| crystal | symmetry | theory | vibrational free energy at 298 K [meV per atom] |
|---|---|---|---|
| hexagonal YCo₄Zr | P6/mmm | ML-DFT (r2SCAN) | -19 |
| monoclinic Rb₄Ga₅Sb₆Se₁₅ | P2 | ML-r²SCAN+rVV10 | -53 |
| CaO2 | Cmcm | ML-DFT (r2SCAN) | 36 |
| Ca9Al4Ga2S18 | C2 | ML-r²SCAN+rVV10 | -1 |
| ZrFePo | F-43m | ML-DFT (r2SCAN) | -22 |
| triclinic CsFeH₄P₄O₁₄ | P1 | ML-r²SCAN+U+rVV10 | 104 |
| tetragonal Mn₂TlAsS₄ | I-4 | ML-DFT (r2SCAN) | -30 |
| triclinic Zn₂MnVO₆ | P1 | ML-r²SCAN+U | 40 |